# Output of a DFT surrogate for materials that may not exist

amorphous SiO2/HfO2 with an oxide layer of 50% Gd and 50% Ho by ML-r2SCAN (remark: a learned potential made the glass; this method failed a lab check; the HfO2 is largely crystalline) -> threshold shift -0.389 V
amorphous SiO₂/HfO₂ with a mixed-oxide dipole layer (75% Al, 25% In) by ML-r2SCAN (remark: a learned potential made the glass; this method failed a lab check; the HfO2 is largely crystalline) -> threshold shift 0.093 V
amorphous SiO₂/HfO₂ with a mixed-oxide dipole layer (75% Dy, 25% Te) by ML-r2SCAN (remark: a learned potential made the glass; this method failed a lab check; the HfO2 is largely crystalline) -> threshold shift -0.418 V
amorphous SiO2/HfO2 with an oxide layer of Ce, at 10.9×10¹⁴ cations/cm² by ML-r2SCAN (remark: a learned potential made the glass; this method failed a lab check; the HfO2 is largely crystalline) -> threshold shift -0.486 V